Calculated results with some random noise added

{"compound": "monoclinic HfO2", "space_group": "P21/c", "system": "Sn on Hf's site", "method": "approximate HSE", "E(+/0) - E_VBM [eV]": 0.48}
{"compound": "diamond cubic silicon", "system": "Te on a lattice site neighboring Bi on a lattice site", "method": "approximate HSE", "pair binding energy for (Bi_Si–Te_Si)^+ from Bi_Si^+ + Te_Si^0 (> 0 is attractive) [eV]": 0.77}
{"compound": "alpha-quartz silicon dioxide", "space_group": "P3221", "system": "Sn incorporated on the Si sublattice neighboring C incorporated on the Si sublattice", "method": "approximate HSE", "pair binding energy for Fermi level in the middle of the gap (> 0 is attractive) [eV]": 0.68}